Rough figures, taken from calculations and perturbed at random

Formula & Space group & System & Functional & Remark & Result \\
\hline
zincblende InP & F4̄3m, No. 216 & Be–H complex (Be_In–Hᵢ) & approximate HSE06 & - & Eb (Fermi level at the conduction band minimum, isolated defects minus complex) 0.69 eV \\
wurtzite ZnO & P6₃mc, No. 186 & Li–Na complex (Li_Zn–Na_Zn) & approximate HSE06 & a level of Li_Zn(0) may be missing; Li_Zn probably holds its hole too weakly here; a level of Na_Zn may be missing & Eb (neutral pair from neutral constituents, isolated defects minus complex) 0.71 eV \\
rutile SnO₂ & - & Clᵢ migration, q = -1 & approximate HSE06 & - & barrier to migration in the [0 0 1] direction 0.19 eV \\
cubic Y₂O₃ & - & Ca–vacancy complex (Ca_Y–V_Y) & approximate HSE06 & the host may rearrange around Ca_Y–v_Y(0); the host may rearrange around Ca_Y–v_Y(-1) & (0/1-) charge transition level above the VBM 0.75 eV \\
monoclinic HfO₂ & P2₁/c, No. 14 & C–H complex (C_O–Hᵢ) & approximate HSE06 & - & Eb (Fermi level in the middle of the gap, isolated defects minus complex) 1.46 eV \\
Sc2O3 & Ia-3 & In migration by the interstitial mechanism, bixbyite, charge +1 & approximate r2SCAN & - & Em (3D) 0.78 eV \\
rutile GeO₂ & - & Snᵢ migration, q = +4 & approximate r2SCAN & - & barrier to migration in the [0 1 0] direction 2.76 eV \\
C & Fd3̄m, No. 227 & S–H complex (S_C–Hᵢ) & approximate HSE06 & - & Eb (Fermi level at the conduction band minimum, isolated defects minus complex) 1.38 eV \\
ZnGaInO₄ & P2/m, No. 10 & N–N complex (N_O–N_O), ordered alloy structure & approximate HSE06 & - & Eb (neutral pair from neutral constituents, isolated defects minus complex) -0.26 eV \\
diamond cubic Si & - & S–Sb complex (S_Si–Sb_Si) & approximate HSE06 & - & Eb (neutral pair from neutral constituents, isolated defects minus complex) 0.89 eV \\
hexagonal La2O3 & P-3m1 & N on O's site next to a vacancy of O & approximate HSE06 & N_O–v_O(+6) has rearranged away from the named sites; N_O–v_O(+6) may not be converged; N_O(+4) may not be converged; a level of N_O–v_O may be missing & Eb ((N_O-V_O)⁶⁺ from N_O⁴⁺ + V_O²⁺, isolated defects minus complex) -0.64 eV \\
alpha-Al₂O₃ & R3̄c, No. 167 & C–Ca complex (C_Al–Ca_Al) & approximate HSE06 & - & Eb ((C_Al-Ca_Al)³⁺ from C_Al²⁺ + Ca_Al¹⁺, isolated defects minus complex) 0.37 eV \\
4H-SiC & P6₃mc, No. 186 & Ti–O complex (Ti_Si–Oᵢ) & approximate HSE06 & - & Eb ((Ti_Si-Oᵢ)¹⁺ from Ti_Si⁰ + Oᵢ¹⁺, isolated defects minus complex) 1.14 eV \\
wurtzite AlN & - & Caᵢ migration, q = +2 & approximate r2SCAN & - & (0 0 1) in-plane migration barrier 0.61 eV \\
2H-MoS₂ & P6₃/mmc, No. 194 & Mo vacancy (V_Mo) & approximate HSE06 & v_Mo(-3) may not be converged & (2-/3-) charge transition level above the VBM 1.3 eV \\
alpha-quartz SiO₂ & - & Zr–F complex (Zr_Si–Fᵢ) & approximate HSE06 & Zr_Si–F_i can rearrange into a lower defect; F_i can rearrange into a lower defect & Eb (neutral pair from neutral constituents, isolated defects minus complex) 1.22 eV \\